Machine-learning estimates, not calculations

{"compound": "anatase titanium dioxide", "system": "Mn_{Ti}–V_{O} center", "method": "surrogate hybrid DFT (HSE06)", "binding energy (positive = bound) for (Mn_{Ti}-V_{O})^{•} from Mn_{Ti}′ + V_{O}^{••} [eV]": 0.35}
{"compound": "3C-silicon carbide", "system": "vacancy-assisted diffusion of substitutional cobalt on silicon sites, charge state 0", "method": "ML-predicted hybrid DFT (HSE06)", "migration barrier [eV]": 4.63}
{"compound": "BAs", "space_group": "F-43m", "system": "Mn migration by the interstitial mechanism, zinc-blende, charge +1", "method": "estimated DFT (r2SCAN)", "migration barrier [eV]": 2.01}
{"compound": "monoclinic HfO2", "space_group": "P21/c", "system": "C on O's site next to interstitial vanadium (V, which isn't a vacancy)", "method": "ML-predicted hybrid DFT (HSE06)", "remark": "shallow levels aren't counted", "(8+/7+) defect level below the bottom of the conduction band [eV]": 4.14}